Estimated by a model fitted to DFT

* 4H-SiC [P6₃mc, no. 186], complex formed by a Si-on-C antisite defect and the vanadium interstitial: estimated hybrid DFT (HSE06) association energy for (Si(C)–vanadiumᵢ)²⁺ formed from Si(C)⁰ + vanadiumᵢ²⁺ (positive if bound) 0.99 eV
* θ-Al2O3, H_i defect next to Y on the Al sublattice: surrogate HSE06 Fermi-level-dependent binding energy at the conduction band's bottom 0.42 eV
* wurtzite GaN [P63mc], Hf at a Ga site beside As on the N site: ML-estimated HSE06 association energy for As_N(+1) + Hf_Ga(+1) → As_N–Hf_Ga(+2) -0.53 eV
* InGaZnO4 [P2/m], one Zr atom in place of a host In atom in the first coordination shell of substitutional La on the Ga site, an ordered alloy: ML-predicted HSE06 binding energy of the complex formed via La_Ga(0) + Zr_In(+1) → La_Ga–Zr_In(+1) 0.16 eV
* α-quartz SiO2, Lu substituting for Si directly beside C substituting for Si: surrogate HSE06 (remark: shallow levels aren't counted) ε(0/-1) referenced to the valence band edge 2.32 eV
* β-Ga2O3, one H atom in an interstitial position and Ni substituting for Ga on neighbouring sites: estimated HSE06 binding energy associated with Ni_Ga(+1) + H_i(+1) → Ni_Ga–H_i(+2) -0.27 eV
* CaF2 [Fm-3m], single C interstitial as a nearest neighbour of P substituting for F: ML-HSE06 (remark: shallow levels aren't counted) +2/+1 charge-state transition energy above the VBM 4.08 eV
* bixbyite In2O3, Ag replacing an In atom paired with Ga at an O site: surrogate HSE06 (remark: shallow levels aren't counted) (+4/+3) level measured from the valence band maximum 0.74 eV
* bulk 2H-WS2, Ga substituting for W with Re substituting for W as its nearest neighbour: ML-predicted HSE06 binding energy (positive if they attract) (between neutral defects) 1.47 eV
* bixbyite Sc2O3, -2 state of C(O) diffusing via V(O): surrogate r2SCAN migration barrier 2.91 eV
* periclase (MgO), N occupying one O site as a nearest neighbour of an extra Li atom between lattice sites: estimated HSE06 (remark: shallow levels aren't counted) (+2/+1) level measured from the valence band maximum 0.55 eV
* monoclinic HfO2, Mn_Hf-V_Hf complex: surrogate HSE06 neutral complex dissociation energy 0.64 eV
* beta-Si3N4, extra N atom between lattice sites immediately neighbouring the H interstitial: ML-estimated HSE06 E_B (neutral) 4.11 eV
* zinc-blende InP [F-43m], Ge on In's site next to interstitial P: ML-HSE06 charge-conserving binding energy for Ge_In(+1) + P_i(+1) → Ge_In–P_i(+2) -0.01 eV
* wurtzite AlN, Nb occupying one Al site next to substitutional Zn on the Al site: ML-HSE06 binding energy (positive if they attract) (between neutral defects) 3.66 eV
* diamond cubic Si, complex of Pd in place of one Si atom and a Na_i interstitial: estimated HSE06 association energy for Pd_Si(-1) + Na_i(+1) → Pd_Si–Na_i(0) 0.57 eV
* rutile SnO2, 1NN complex of Be occupying one Sn site with one In atom in place of a host Sn atom: ML-HSE06 (remark: shallow levels aren't counted) ε(0/-1) referenced to the valence band edge 1 eV
* zinc-blende BAs, Ba on B's site next to Si on As's site: ML-predicted HSE06 equilibrium binding energy at mid-gap 0.66 eV
* zircon (ZrSiO4), nearest-neighbor pair of Zn substituting for Zr and Y in place of one Si atom: estimated HSE06 (remark: shallow levels aren't counted) transition level for -2/-3 relative to the VBM 2.21 eV
* zinc-blende GaSb, As_Ga substitution next to interstitial H: ML-estimated HSE06 defect-pair binding energy for As_Ga(0) + H_i(-1) → As_Ga–H_i(-1) 0.56 eV
* rutile TiO2, vacancy-mediated Fe_Ti (V_Ti partner) in charge state -5: surrogate HSE06 hopping barrier for long-range diffusion 1.66 eV
* zinc-blende SiGe, N on the Si sublattice immediately neighbouring P substituting for Si, an ordered alloy: estimated HSE06 energy released by the reaction N_Si(-1) + P_Si(+1) → N_Si–P_Si(0) 0.58 eV
* rhombohedral perovskite LaAlO3, single Li atom replacing La next to interstitial Co: ML-HSE06 binding energy of the complex formed via Li_La(-2) + Co_i(0) → Li_La–Co_i(-2) 1.08 eV
* Cu2O [Pn-3m], extra N atom between lattice sites with the Cr_i defect as its nearest neighbour: surrogate HSE06 binding energy (positive if they attract) (Cr_i(+1) + N_i(0) → Cr_i–N_i(+1)) 1.74 eV
* HfSiO4 [I41/amd], W at a site normally held by Si paired with the Zn-on-Hf substitution at nearest-neighbour distance: ML-HSE06 (remark: shallow levels aren't counted) thermodynamic +2/+1 level above the valence band 0.27 eV
* antiferrodistortive SrTiO3, nearest-neighbor pair of substitutional N on the O sublattice and a N_O substitution: ML-HSE06 neutral-state association energy 0.81 eV
* ZnS [F-43m], Si_Zn–V_Zn complex, q = -2, zinc-blende: ML-r2SCAN migration enthalpy 1.69 eV
* Ge [Fd-3m], P on interstitial sites with charge +1, diamond-cubic: surrogate r2SCAN energy barrier for diffusion (excluding formation) 0.47 eV
* Si2N2O [Cmc21], Ar in interstitial configuration carrying total charge -2, orthorhombic: ML-r2SCAN migration barrier 1.19 eV
* La2O3, interstitial P atom [+3], hexagonal: ML-estimated r2SCAN diffusion barrier 1.43 eV
* zinc-blende GaAs, Cu_Ga-Li_Ga complex: ML-HSE06 (remark: shallow levels aren't counted) transition level above valence band (-1/-2) 0.38 eV
* HfZrO4 [Pc], complex of substitutional Cd on the Hf sublattice and a Mg_Zr substitution, an ordered alloy: ML-estimated HSE06 (remark: shallow levels aren't counted) transition level below conduction band (0/-1) 4.47 eV